These notes report only estimates from a machine-learned model of what the named methods would give, not calculations or measurements. Some random noise has been added.

In the ML-estimated r2SCAN+rVV10 description of ZrO2(210) (polar orthorhombic hafnia type) coated with Mo(110), with an amount of Si equivalent to 0.78 ML at the boundary (remark: this method failed a lab check: a work of adhesion's change between two substrates), the interfacial work of separation (both surfaces relaxed, impurity retained by the one that binds it more strongly) is 1.4 J m-2.
The table lists the ML-estimated DFT (r2SCAN) minimum segregation energy (interface minus semiconductor interior, at the most favourable site) for an interface between ScAg (relaxed from COD 1509537) and SiGe(001) containing the O_i defect (remark: an idealized interface) as -2.17 eV.
For a system consisting of MgB-terminated aluminium diboride-type MgB2(10-14) coated with Al(111), with 9.7 N atoms per square nanometre at the boundary (remark: this method has passed no lab check, and failed one on pairs that react), the ML-estimated r2SCAN+rVV10 relaxed work of separation (impurity left on the energetically preferred surface) is 2.38 J m-2.
Estimated E_bind (neutral defects, positive if bound) for Bi on Te's site next to Li on Cd's site in zinc-blende CdTe (F-43m) (ML-estimated hybrid DFT (HSE06)): about 0.1 eV.
ML-estimated DFT (r2SCAN) relaxed work of separation for K(110) bonded to calcium hexaboride-type LaB6(111) with 1.1e15 P atoms per square centimetre in between (remark: not checked against measurements): 0.8 J m-2.
